Estimates, from a fitted model

For each compound: ML-estimated elastic constant C44 [GPa]; ML-estimated Debye characteristic temperature [K]; ML-estimated linear thermal expansion coefficient [10⁻⁶/K]
Tb0.01Sm0.99 is 20.1, 167, 12
AlPd3 is 87, 325, 13
Fe2.925Ca0.0689Sr0.0121Mg0.069Al1.9Si3O12 is 93, 715, 5.4
V2Sn2O9 is 41.5, 413, 4.8
Tb2Zr2O7 is 92, 521, 9
TiSiO4 is 87, 727, 4.9
Ca(HS)2 (#164) is 8.7, 286, 15
ordered K1.5Li0.5CrO4 (#164) is 13.9, 310, 32
PbCu0.07Nb0.93O3 (#221) is 50, 336, 7.6
KLi3Br4 is 10.3, 214, 43
Mo3Ge6.1Te0.9 is 91, 391, 10
Fe0.26Mn0.74 is 120, 424, 16
Ru0.95Rh0.05 is 188, 537, 6.9
Yb2Sn2Ge6Pd is 34.8, 240, 14
Fe3O7 is 49.7, 473, 10
BaFe12 is 63, 356, 11
PdTe0.9P0.1 is 23.5, 185, 15
K6Y4S9 is 23.1, 310, 16
AgNaF2 is 13.1, 270, 28
Fe0.98Mg0.02CO3 is 40.1, 520, 12
Ce0.96Te0.95S0.05 is 15.6, 185, 13
CrFeCo is 117, 461, 11
ScCl is 18.9, 312, 20
Si3SbH7N8 is 19.0, 422, 16
V3Sb7 is 27.5, 239, 14
HBrO3 is 11.3, 247, 46
HoPt4 is 85, 250, 9
Dy3Mn3Mg2Si is 47.7, 279, 13
Cr0.8836V0.0564S is 27.1, 323, 12
Cr0.6Pt0.4Te2 is 22.3, 191, 13
CoCrRu is 143, 474, 10
Nb3I2Cl8 is 9.3, 177, 21